# Learned estimates of DFT results for materials that may not exist (not calculations)

At the ML-r²SCAN level, the (010) surface of CsK2Bi6O10Br (Cm) shows an ionization energy of 4.79 eV.
At the ML-r²SCAN+rVV10 level, glassy Hf0.91Zr0.09O2 (remark: a learned potential made the glass) shows a Young's modulus of 151 GPa.
According to ML-HSE06, C18H12N6 (P-1) has a predicted bandgap energy of 3.79 eV.
At the ML-r²SCAN+rVV10 level, TiGeSe3 (C2/m, No. 12) shows a ΔH_f of -0.80 eV atom⁻¹.
According to ML-r²SCAN+rVV10, RbCuAg2SbAs3S10 (P-1) has a ΔH_f of -0.31 eV atom⁻¹.
At the ML-r²SCAN level, SrPbCd6Ti8O24(0001) surface (R3, No. 146) shows a surface energy of 0.89 J/m2.
At the ML-PBEsol+U, on the structure from r²SCAN+U level, vanadium molybdenum lead oxide (V9MoPb2O23) (P-62c, No. 190) shows an ε_∞ of 6.80.
At the ML-r²SCAN+rVV10 level, Bi3CTe3S3 (P1, No. 1) (temperature: 300) shows a r2SCAN-BTE orientationally averaged lattice thermal conductivity at 300 K in the isotopically pure limit of 0.81 W/m-K.
At the ML-HSE06 level, barium gallium silicide (Ba3Ga2Si3) (Cmcm, No. 63) shows a predicted bandgap energy of 0.00 eV.
According to ML-r²SCAN+rVV10, I4/mmm Ba2ZrO4(001) on Pm-3m PbTiO3(100) (remark: this method failed a lab check) has a work per unit area to separate the interface into two free surfaces of 2.56 J/m2.
According to ML-r²SCAN, SrZr3O4F6 (Fm-3m, No. 225) (remark: without LO-TO splitting) has a highest Γ-point phonon frequency of 674 1/cm.
At the ML-r²SCAN+rVV10 level, amorphous Sb37As12Te45S6 (remark: a learned potential made the glass) shows a ρ of 5.65 g cm⁻³.